Neural-network predictions for materials that may not exist (not simulated directly).

ML-HSE06 + SOC run on junction between InAlN (18.75% In) and MgZnO (37.5% Mg) on a (10−10) ZnO substrate (remark: this method failed a lab check) finished: conduction band discontinuity ΔEc (positive if higher in Mg0.375Zn0.625O) = -0.14 eV
ML-HSE06 + SOC run on junction between InGaAs (12.5% In) and InAlP (31.25% In) on a (001) InAs substrate (remark: this method failed a lab check) finished: conduction band discontinuity ΔEc (positive if higher in In0.3125Al0.6875P) = 0.53 eV
ML-HSE06 + SOC run on junction between InGaAs (62.5% In) and Hg0.4375Cd0.125Mg0.4375S0.75Se0.25 on a (110) GaSb substrate (remark: this method failed a lab check) finished: conduction band discontinuity ΔEc (positive if higher in Hg0.4375Cd0.125Mg0.4375S0.75Se0.25) = 0.27 eV
ML-HSE06 + SOC run on ZnO/In0.125Ga0.875N on GaN(10−10) (remark: this method failed a lab check) finished: conduction band discontinuity ΔEc (positive if higher in In0.125Ga0.875N) = 0.02 eV
ML-HSE06 + SOC run on In0.4375Ga0.5625Sb/In0.6875Al0.3125As0.75Sb0.25 on In0.125Al0.875Sb(001) (remark: this method failed a lab check) finished: conduction band discontinuity ΔEc (positive if higher in In0.6875Al0.3125As0.75Sb0.25) = -0.30 eV
ML-HSE06 + SOC run on junction between InGaSb (18.75% In) and InAlAs (62.5% In) on a (001) GaSb substrate (remark: this method failed a lab check) finished: conduction band discontinuity ΔEc (positive if higher in In0.625Al0.375As) = -0.35 eV
ML-HSE06 + SOC run on junction between ZnO and InAlN (18.75% In) on a (10−10) GaN substrate (remark: this method failed a lab check) finished: conduction band discontinuity ΔEc (positive if higher in In0.1875Al0.8125N) = 0.62 eV
ML-HSE06 + SOC run on In0.75Al0.25P/Al0.4375Ga0.5625As on GaP0.5625Sb0.4375(110) (remark: this method failed a lab check) finished: conduction band discontinuity ΔEc (positive if higher in Al0.4375Ga0.5625As) = 0.06 eV
ML-HSE06 + SOC run on junction between InGaP (31.25% In) and AlAs on a (001) Al0.3125Ga0.6875As substrate (remark: this method failed a lab check) finished: conduction band discontinuity ΔEc (positive if higher in AlAs) = -0.13 eV
ML-HSE06 + SOC run on junction between SiGe (46.875% Ge) and GeSn (3.125% Sn) on a (001) Si0.5Ge0.5 substrate (remark: this method failed a lab check) finished: conduction band discontinuity ΔEc (positive if higher in Ge0.96875Sn0.03125) = 0.23 eV
ML-HSE06 + SOC run on Al0.25Ga0.75As0.6875P0.3125/Al0.1875Ga0.8125As on In0.375Ga0.625P(001) (remark: this method failed a lab check) finished: conduction band discontinuity ΔEc (positive if higher in Al0.1875Ga0.8125As) = -0.16 eV
ML-HSE06 + SOC run on junction between GaSb and InGaSb (6.25% In) on a (001) InAs substrate (remark: this method failed a lab check) finished: conduction band discontinuity ΔEc (positive if higher in In0.0625Ga0.9375Sb) = -0.06 eV
ML-HSE06 + SOC run on junction between InAsP (18.75% P) and Al0.625Ga0.375As0.375Sb0.625 on a (001) InP substrate (remark: this method failed a lab check) finished: conduction band discontinuity ΔEc (positive if higher in Al0.625Ga0.375As0.375Sb0.625) = 1.13 eV
ML-HSE06 + SOC run on junction between AlAs and In0.8125Al0.1875As0.0625P0.9375 on a (001) GaAs substrate (remark: this method failed a lab check) finished: conduction band discontinuity ΔEc (positive if higher in In0.8125Al0.1875As0.0625P0.9375) = -0.06 eV
ML-HSE06 + SOC run on Al0.5625Ga0.4375As0.625Sb0.375/In0.5625Ga0.4375As on ZnS0.125Se0.875(001) (remark: this method failed a lab check) finished: conduction band discontinuity ΔEc (positive if higher in In0.5625Ga0.4375As) = -0.65 eV
ML-HSE06 + SOC run on CdSe/InAs0.375P0.625 on GaSb(001) (remark: this method failed a lab check) finished: conduction band discontinuity ΔEc (positive if higher in InAs0.375P0.625) = -0.01 eV
ML-HSE06 + SOC run on junction between Hg0.5625Zn0.375Mg0.0625S0.625Se0.125Te0.25 and CdMgS (75% Cd) on a (001) GaAs substrate (remark: this method failed a lab check) finished: conduction band discontinuity ΔEc (positive if higher in Cd0.75Mg0.25S) = 0.60 eV
ML-HSE06 + SOC run on junction between GaAsP (37.5% P) and AlP on a (001) GaAs0.1875P0.8125 substrate (remark: this method failed a lab check) finished: conduction band discontinuity ΔEc (positive if higher in AlP) = -0.65 eV
ML-HSE06 + SOC run on In0.6875Ga0.3125As/Al0.75Ga0.25As0.5625Sb0.4375 on InP(001) (remark: this method failed a lab check) finished: conduction band discontinuity ΔEc (positive if higher in Al0.75Ga0.25As0.5625Sb0.4375) = 1.07 eV
ML-HSE06 + SOC run on Hg0.6875Zn0.3125Se0.75Te0.25/Hg0.0625Zn0.9375Se0.125Te0.875 on InP0.4375Sb0.5625(001) (remark: this method failed a lab check) finished: conduction band discontinuity ΔEc (positive if higher in Hg0.0625Zn0.9375Se0.125Te0.875) = 1.42 eV
ML-HSE06 + SOC run on junction between Al0.8125Ga0.1875As0.6875P0.3125 and Al0.1875Ga0.8125As0.625P0.375 on a (110) GaAs substrate (remark: this method failed a lab check) finished: conduction band discontinuity ΔEc (positive if higher in Al0.1875Ga0.8125As0.625P0.375) = 0.14 eV
ML-HSE06 + SOC run on junction between GaAsSb (25% Sb) and GaAs on a (001) In0.375Ga0.625As substrate (remark: this method failed a lab check) finished: conduction band discontinuity ΔEc (positive if higher in GaAs) = -0.04 eV
ML-HSE06 + SOC run on junction between AlAsSb (6.25% Sb) and Zn0.5Mg0.5S0.5Se0.5 on a (110) Ge substrate (remark: this method failed a lab check) finished: conduction band discontinuity ΔEc (positive if higher in Zn0.5Mg0.5S0.5Se0.5) = 0.00 eV
ML-HSE06 + SOC run on InP/InAs0.1875P0.8125 on In0.625Al0.375As(001) (remark: this method failed a lab check) finished: conduction band discontinuity ΔEc (positive if higher in InAs0.1875P0.8125) = -0.09 eV